These calculated values have been blurred a little, so none is exact.

Checked the approximate DFT-HSE06 migration barrier in all three dimensions for K migration by the interstitial mechanism in ZnTe (F-43m, zinc-blende, charge +1) (remark: The lowest form's or the saddle's largest moves, in the smaller cell and then in HSE06, add up to over 0.8 Å, so HSE06's value is less sure) and got about 0.87 eV.
For a system consisting of the Ru (20$\bar{2}$3) GB with C_i (site 2) + S_i (site 3) + S_Ru (tight site), the approximate r²SCAN (Ansatz, relaxing) E$_{seg}$ per defect is about -1.02 eV.
Going by approximate DFT-HSE06, the E$_{seg}$ (from bulk Si) for GaP on Si(001) with Bi incorporated on Si sites at the interface (1.69×10¹⁴ atoms/cm²) should be about 0.1 eV.
System: antimony substituted for germanium or silicon at the interface of Ge grown on Si(001) (1.69×10¹⁴ atoms/cm²); functional: approximate DFT-r2SCAN; E$_{seg}$ (from bulk Ge): about -0.20 eV.
Checked the approximate DFT-HSE06 (+/-) defect level above the top of the valence band for Ga on Cd's site next to a vacancy of Cd in zinc-blende CdTe (F-43m) and got about 0.56 eV.
Approximate DFT-HSE06 predicts the E$_{bind}$ (energy cost of separating the pair) for n-type limit, E$_F$ = E$_c$ for the Y–Hf complex (Y$_{Ge}$–Hf$_{Ge}$) in α-quartz GeO$_2$ (P3$_1$21, No. 152) (remark: Hf_Ge–Y_Ge(-1) is lower with its parts further apart; Y_Ge can rearrange into a lower defect) to be about -0.36 eV.
Turning to the junction between the AlN layer and the underlying (0001)-oriented GaN, the approximate DFT-HSE06 valence band discontinuity ΔE$_v$ (positive if higher in AlN) amounts to -0.40 eV.
Within the approximate DFT-HSE06 approximation, the migration barrier in all three dimensions for migration of the Zr interstitial in corundum Al$_2$O$_3$ (net charge +4) (remark: 2 of the search's elastic bands or relaxations gave no result, which could hide a lower path) takes the value about 4.85 eV.
If you need the (-/2-) defect level above the top of the valence band for a molybdenum divacancy (V$_{Mo}$–V$_{Mo}$) in molybdenite (MoS$_2$) (P6$_3$/mmc, No. 194) (remark: v_Mo–v_Mo(-1) can rearrange into a lower defect; v_Mo–v_Mo can rearrange into a lower defect; the host may rearrange around v_Mo–v_Mo(-1)), approximate DFT-r2SCAN gives 0.30 eV.
For a Hf$_2$Ge (112) (I4/mcm) contact on Sr$_3$SiO$_5$ (110) (P4/ncc) (remark: this method failed a lab check: a barrier's change between two metals on one substrate), the electron Schottky barrier expected from approximate r²SCAN+rVV10 with HSE06 band edges is 1.7 eV.
With the approximate DFT-r2SCAN functional, the Gibbs free energy of grain boundary segregation for a solid solution of ruthenium in palladium at a temperature of 800 K works out to -0.4 eV.
Question: For BiGaO$_3$ (010) (Pcca) grown on SnNb$_2$O$_6$ (100) (C2/c), what is the valence band discontinuity ΔE$_v$ (positive if higher in BiGaO$_3$) in approximate r²SCAN+rVV10 with HSE06 band edges? Answer: -1.4 eV.
System: B$_6$As (10$\bar{1}$1) (R$\bar{3}$m) grown on AlInAs$_2$ (112) (P$\bar{4}$m2) [zincblende (110)]; functional: approximate r²SCAN+rVV10 with HSE06 band edges; valence band discontinuity ΔE$_v$ (positive if higher in B$_6$As): about -0.89 eV.
The approximate DFT-r2SCAN migration barrier in all three dimensions for Hf migration by the interstitial mechanism in C (Fd-3m, diamond-cubic, charge 0) is 3.48 eV.
For the H–vacancy complex (H$_{i}$–V$_{O}$) in ZrSiO$_4$ (I4$_1$/amd, No. 141) (remark: the atom fills the vacancy), the approximate PBE0 (+/-) defect level above the top of the valence band is 5.5 eV.
Here the migration barrier in all three dimensions for Pd migration by the vacancy mechanism in Pt (Fm-3m, fcc, on Pt's site, paired with a vacancy of Pt) is given by approximate DFT-r2SCAN as 1.14 eV.
Entry for the second structure of the Σ = 5 (210) boundary in copper with C occupying interstice 1, one O atom in each of interstices 2 and 3, and another C replacing the Cu atom at the roomy site: approximate DFT-r2SCAN E$_{seg}$ per defect = -1.1 eV.
For La on Hf's site next to La on Hf's site in HfO2 (Pca21), the E$_{bind}$ (energy cost of separating the pair) for neutral defects at the approximate DFT-HSE06 level of theory is about 0.12 eV.
